formula; symmetry; case; method; remark; result
InCr5Se8; C2/m; -; ML-DFT-r2SCAN; -; κL (avg., isotopically pure, 300 K, r2SCAN-BTE) 1.5 W/mK
Ag2SO4; Fddd; Cl on O's site, in the growth that favours it most; ML-r2SCAN with HSE06 band edges; further charges may be stable; energy of defect formation with the Fermi level at the gap centre 2.2 eV
Na8Sr3Co2Bi6O20 (001); C2/m; -; ML-r2SCAN+U; -; ionization potential 3.4 eV
monolayer TiS3 on Hf(10-10); -; -; ML-r2SCAN+rVV10 with HSE06 band edges; this method failed a lab check; ΦBn 0.0 eV
a-S46Ga35Si13Ge6; -; -; ML-DFT-HSE06; a learned potential made the glass; predicted Eg excluding tail states 2.5 eV
rhenium (Re); P63/mmc; single silver impurity atom; ML-DFT-r2SCAN; -; enthalpy of dissolution of the solute from its elemental form 1.8 eV
Zr3Au2Ga7; R-3m; -; ML-DFT-r2SCAN; -; ωp 3.4 eV
ZnF2(100) (P42/mnm) deposited on Sr2NBr(10-14) (R-3m); -; -; ML-r2SCAN+rVV10 with HSE06 band edges; -; valence band step from Sr2NBr to ZnF2 -4.5 eV
silver aluminum selenide (AgAlSe2); P3m1; (01-13) facet, from the bulk band edges; ML-DFT-HSE06; -; ionization potential 6.1 eV
ZnS(001) with a Sc3RuC4 overlayer; -; -; ML-r2SCAN with HSE06 band edges; this method failed a lab check; ΦBn 0.8 eV
MgMn4Ta4Ti4O24; I4cm; -; ML-r2SCAN+U; -; conduction-band effective mass 5 m_e
amorphous As oxynitride with 35% N; -; -; ML-DFT-r2SCAN; a learned potential made the glass; energy of formation -1.2 eV atom⁻¹
barium manganite (BaMnO3); P63cm; vacancy on the Mn sublattice, defect formation energy minimized over growth conditions; ML-r2SCAN with HSE06 band edges; further charges may be stable; energy of defect formation with the Fermi level at the gap centre 4.0 eV
La2TeS2; I-42d; -; ML-r2SCAN+rVV10; -; hole effective mass mp* 0.7 m_e
Nb3ZrIn2C2; P3m1; -; ML-DFT-r2SCAN; -; shear modulus 99 GPa
a-Al2O3-ZrO2-TiO2-Bi2O3 (molar ratio 48.5:23.1:23.1:5.4); -; -; ML-r2SCAN with HSE06's shift; "a learned potential made the glass; this method failed a lab check"; predicted Tauc gap energy ET 4.3 eV